# Predictions of a model fitted to DFT for possibly hypothetical materials

ML-r2SCAN+rVV10 predicts that Bi (0001) on a rutile-structured RuO2 (110) substrate has a spacing of 1.5 Å.